{"formula": "Sc2HfCN4", "sg": "P2/m", "xc": "ML-DFT-r2SCAN", "elastic constant C66 [GPa]": 108.8}
{"formula": "IrNi6", "sg": "P21212, orthorhombic", "xc": "ML-DFT-r2SCAN", "elastic constant C66 [GPa]": 114.7}
{"formula": "C4N4PtZn", "sg": "P42/mcm, tetragonal", "xc": "ML-r²SCAN+rVV10", "elastic constant C66 [GPa]": 11.0}
{"formula": "Sr2Zn4YSi3", "sg": "P-4m2", "xc": "ML-DFT-r2SCAN", "elastic constant C66 [GPa]": 45.1}
{"formula": "Ba2Ca4N2Sb3", "sg": "I4/mmm, tetragonal", "xc": "ML-r²SCAN+rVV10", "elastic constant C66 [GPa]": 39.0}
{"formula": "O2Pb3Ru3Sr2", "sg": "Pmmn, orthorhombic", "xc": "ML-DFT-r2SCAN", "elastic constant C66 [GPa]": 32.1}
{"formula": "GeLu4N2", "sg": "Cmcm, orthorhombic", "xc": "ML-DFT-r2SCAN", "elastic constant C66 [GPa]": 101.7}
{"formula": "Ge8Rh7", "sg": "P-421m, tetragonal", "xc": "ML-DFT-r2SCAN", "elastic constant C66 [GPa]": 82.9}
{"formula": "Cu4GeP3Sr2", "sg": "P4mm, tetragonal", "xc": "ML-DFT-r2SCAN", "elastic constant C66 [GPa]": 42.0}
{"formula": "Ag2Ga2IrSr4Y4", "sg": "P21/m, monoclinic", "xc": "ML-DFT-r2SCAN", "elastic constant C66 [GPa]": 19.3}
{"formula": "AlFO", "sg": "Pmmn, orthorhombic", "xc": "ML-r²SCAN+rVV10", "elastic constant C66 [GPa]": 131.5}
{"formula": "Ba2Ca2Sr7", "sg": "C2/m, monoclinic", "xc": "ML-DFT-r2SCAN", "elastic constant C66 [GPa]": 8.2}